ML-r2SCAN gives an isolated N impurity in Pt (Pm-3n, No. 223) a heat of solution with respect to the pure elemental solute of 2.28 eV. ML-r2SCAN gives B₄Co₁₁Tb₃ (P6/mmm, No. 191) a formation energy per atom of -0.29 eV per atom. ML-r2SCAN gives amorphous Si61Al30Ti9 oxide (remark: a learned potential made the glass) an E_form of -2.98 eV per atom. ML-r2SCAN predicts that CaCoSn₄ (I4/mcm, No. 140) has a plasma frequency of 3.10 eV. ML-r2SCAN predicts that the GeSe₄Te (112) surface (Cm, No. 8) has a surface energy per unit area of 0.14 J/m². an ML model of a dielectric-dependent hybrid + spin-orbit coupling gives the β-In₀.₂₅Al₀.₇₅GaO₃–β-In₀.₅Al₀.₅GaO₃ heterointerface, strained to β-Al₀.₇₅Ga₁.₂₅O₃ (001) (remark: this method failed a lab check) a valence band offset of β-Al₀.₇₅In₀.₂₅GaO₃ with respect to β-Al₀.₅In₀.₅GaO₃ of -0.30 eV. ML-r2SCAN gives AsNa₂O₄Rb (I23, No. 197) an average lattice thermal conductivity κL at 300 K without isotope scattering (Boltzmann transport equation, r2SCAN) of 1.34 W/m·K. an ML model of a dielectric-dependent hybrid + spin-orbit coupling predicts that the PbTi₀.₇₅Hf₀.₂₅O₃–Pb₀.₅Sr₀.₅ZrO₃ heterointerface, strained to BaHf₀.₇₅Ti₀.₂₅O₃ (001) (remark: this method failed a lab check) has a valence band offset of PbHf₀.₂₅Ti₀.₇₅O₃ with respect to Sr₀.₅Pb₀.₅ZrO₃ of 0.01 eV. ML-r²SCAN+rVV10 gives a-Si₁₃.₁Zn₈.₇Sn₈W₄.₈O₆₅.₄ (remark: a learned potential made the glass) a density (d) of 4.64 g cm⁻³. ML-r²SCAN+rVV10 predicts that amorphous arsenic-antimony-sulfur (14 at.% As, 2 at.% Sb and 84 at.% S) (remark: a learned potential made the glass) has a density (d) of 2.44 g cm⁻³. ML-r2SCAN gives Al₂B₆Sc (P6/mmm, No. 191) a plasma frequency of 5.80 eV. ML-r²SCAN+U gives the Mo₈O₁₀Zn (101) surface (I4₁, No. 80) (from the bulk band edges) an IP of 4.64 eV. ML-HSEsol predicts that Cl₂O₂Ra₂Zn (C2/m, No. 12) has a static k value of 11.2. ML-r²SCAN+rVV10 with HSE06 band edges predicts that Ni(111) deposited on LaScO₃(001) has an Ec − EF at the interface of 2.46 eV. ML-r2SCAN gives the Ga₂Pd₅ (210) surface (Pnma, No. 62) a work function φ of 4.73 eV. ML-DD-RSH-CAM with spin-orbit coupling predicts that LaYGa2O6 (P-1) has an estimated VBM–CBM gap of 6.63 eV. ML-r2SCAN predicts that amorphous W38Ni22P19Ta21 (remark: a learned potential made the glass) has a density (d) of 14.47 g cm⁻³. ML-r²SCAN, quasi-harmonic to first order gives NTaZr (P4/nmm, No. 129) a r2SCAN-calculated average linear thermal expansivity at T = 300 K of 5.8 10⁻⁶/K. ML-r²SCAN+rVV10 gives a-Al₁₉.₉P₁₄.₄O₆₅.₈ (remark: a learned potential made the glass) an E_form of -2.86 eV per atom. ML-r2SCAN predicts that HoMo₂NaO₈ (I-4, No. 82) (temperature: 300) has an average lattice thermal conductivity κL at 300 K without isotope scattering (Boltzmann transport equation, r2SCAN) of 2.55 W/m·K. ML-r²SCAN+rVV10 predicts that Cr₂O₂Te (I4/mmm, No. 139) has an estimated VBM–CBM gap of 0.00 eV. ML-r2SCAN predicts that neutral V_{Ga} in AsGaSi₄ (P6₃mc, No. 186) (μ_Ga at the Ga-rich limit) has a ΔEf of 3.49 eV. ML-r²SCAN+rVV10 predicts that F-43m AlP(110) with a P3₁21 GaPO₄(0001) overlayer (remark: this method failed a lab check) has a work of separation W_sep of 1.66 J/m². ML-r2SCAN gives the CrFe₄ (111) surface (Fmmm, No. 69) a work function φ of 4.04 eV.